Machine-learning estimates, not calculations

- diamond, Au-on-C substitution and a single Cd atom replacing C side by side: ML-HSE06 binding energy (positive if they attract) (Fermi level at the conduction band's bottom) -0.22 eV
- GaN (space group P63mc), +3 state of the Br interstitial, wurtzite: estimated r2SCAN migration barrier 1.42 eV
- polar orthorhombic HfO2, K_Hf-Te_O pair: ML-estimated HSE06 complex binding energy for total charge -4 0.52 eV
- monoclinic Ga2O3, carbon atom occupying an oxygen site next to an iron interstitial: ML-predicted HSE06 binding energy for all-neutral constituents 1.4 eV
- SiC (space group F-43m), Lu hopping via vacancies, 3C, on Si's site, paired with a vacancy of Si, charge 0: ML-r2SCAN migration barrier 4.9 eV
- monoclinic ZrO2 (space group P21/c), Ga on Zr's site next to Re on Zr's site: ML-predicted HSE06 binding energy of the pair in charge state -2 0.03 eV
- α-Al2O3, Be_Al-Fe_i pair: estimated HSE06 (remark: shallow levels aren't counted) +1/0 charge-state transition energy above the VBM 3.87 eV
- β-Si3N4, extra Si atom between lattice sites with the B-on-Si substitution as its nearest neighbour: ML-estimated HSE06 stabilization energy of the pair in B_Si(-1) + Si_i(+2) → B_Si–Si_i(+1) 3.16 eV
- h-BN (space group P63/mmc), Ge_B substitution beside Cl at a N site: surrogate HSE06 (remark: shallow levels aren't counted) position of the +3/+1 level above the VBM 0.61 eV
- wurtzite ZnO (space group P63mc), Te occupying one O site with Cl on the O sublattice as its nearest neighbour: estimated HSE06 (remark: shallow levels aren't counted) ε(+2/+1) above the valence band maximum 0.18 eV
- AlN (space group P63mc), +2 state of interstitial O atoms, wurtzite: ML-estimated r2SCAN migration barrier 2.33 eV
- Hf0.5Zr0.5O2 in hafnia's polar orthorhombic form, with Hf and Zr in alternate (001) planes, interstitial Cr next to Al at a site normally held by Zr: ML-estimated HSE06 (remark: shallow levels aren't counted) ε(0/-1) above the valence band maximum 4.18 eV
- alpha-quartz SiO2, S replacing an O atom next to a Be_i interstitial: ML-estimated HSE06 (remark: shallow levels aren't counted) thermodynamic charge transition level (+2/0) from the valence band 4.79 eV
- zinc-blende GaAs, Sn on Ga's site next to interstitial Cl: ML-predicted HSE06 complex binding energy with E_F at mid-gap 0.36 eV